At the ML-r2SCAN+rVV10 level, barium trisulfide (001) with a rubidium bromide (100) overlayer (remark: this method failed a lab check) shows a work of separation of 0.2 J/m².